Machine-learning estimates, not calculations

baddeleyite-type HfO2, extra F atom between lattice sites directly beside Mn at a site normally held by Hf | ML-predicted HSE06 | binding energy for E_F pinned at mid-gap 0.21 eV
tetragonal SrTiO3 (I4/mcm), Ga_Sr-Fe_i complex | ML-predicted HSE06 (remark: shallow levels aren't counted) | E(+4/+3) − E_VBM 1.1 eV
zinc-blende ZnS, Mn_Zn-Na_i complex | estimated HSE06 | binding energy (positive if they attract) (between neutral defects) 1.4 eV
wurtzite ZnO, nearest-neighbor pair of a K atom at an interstitial site and an Ag atom occupying a Zn site | ML-HSE06 | complex binding energy for total charge 0 0.82 eV
α-Al2O3 (R-3c), O atom at an interstitial site beside Zn replacing an Al atom | ML-predicted HSE06 | binding energy (positive if they attract) (Zn_Al(-1) + O_i(0) → Zn_Al–O_i(-1)) 0.25 eV
3C-SiC, interstitial Be in the 0 charge state | surrogate r2SCAN | energy barrier for diffusion (excluding formation) 2 eV
bulk 2H-MoS2, O_S-C_i complex | ML-HSE06 (remark: shallow levels aren't counted) | energy of the +2/+1 transition below the conduction band bottom 0.94 eV
YF3, Co_i, q = +2, orthorhombic | surrogate r2SCAN | long-range migration barrier 1.78 eV
BN (F-43m), Sc atom occupying a B site beside P substituting for N | surrogate HSE06 | pair binding energy (P_N(0) + Sc_B(0) → P_N–Sc_B(0)) -0.77 eV
ZnTe (F-43m), Nb on Zn's site next to Sn on Zn's site | ML-estimated HSE06 | energy gain upon Nb_Zn(0) + Sn_Zn(0) → Nb_Zn–Sn_Zn(0) 0.2 eV
alpha-GaN, Mn interstitial beside substitutional Al on the Ga sublattice | surrogate HSE06 (remark: shallow levels aren't counted) | +1/0 level, VBM-referenced 2.32 eV
hafnon (HfSiO4), Mn at a site normally held by Hf next to substitutional Ta on the Hf site | ML-estimated HSE06 (remark: shallow levels aren't counted) | transition level for -3/-4 relative to the VBM 7.06 eV
zinc-blende InP (F-43m), C replacing a P atom next to Li at an In site | surrogate HSE06 | binding energy of the +3 complex 0.95 eV
bulk 2H-WSe2, Ge_W substitution next to silicon substituting for tungsten | surrogate HSE06 | binding energy of the pair in charge state -3 -0.61 eV
wurtzite AlN, vacancy of N next to interstitial Li | estimated HSE06 (remark: shallow levels aren't counted) | +4/+2 level, VBM-referenced 0.35 eV
diamond cubic Si (Fd-3m), 1NN complex of one Mn atom in an interstitial position with interstitial O | ML-estimated HSE06 | complex binding energy for total charge +1 0.83 eV